Estimates, from a fitted model

Columns: ML-estimated a-axis lattice constant [Å]; ML-estimated modulus of elasticity [GPa]; ML-estimated linear thermal expansion coefficient [10⁻⁶ K⁻¹]
cubic Co0.26Zn0.74Fe2O4 (Fd-3m), 8.7 170 9
Pm-3m AsFe3Cl3, 7.3 57 20
R-3 Y6Ge8OF32, 10.1 45 20
cubic TmInAu (F-43m), 7.5 120 13
cubic LaAl3Ba2O8 (Pn-3m), 7.6 120 7.6
cubic BaPd2Pb (Fm-3m), 5.52 50 17
cubic Fe6W6N (Fd-3m), 10.0 330 7.7